These calculated values have been blurred a little, so none is exact

ferroelectric orthorhombic HfO2, nearest-neighbour configuration of a single Ta atom replacing Hf and substitutional N on the O site by approximate HSE06 -> binding energy (positive if they attract) (N_O(+1) + Ta_Hf(+1) → N_O–Ta_Hf(+2)) -0.03 eV
3C-SiC [F-43m], complex of substitutional Al on the Si sublattice and the C vacancy by approximate HSE06 -> transition level above valence band (+1/0) 1.89 eV
wurtzite AlN [P63mc], Be_Al substitution beside beryllium substituting for aluminum by approximate HSE06 (remark: the host may rearrange around Be_Al–Be_Al(+1)) -> ε(+1/-1) referenced to the valence band edge 0.17 eV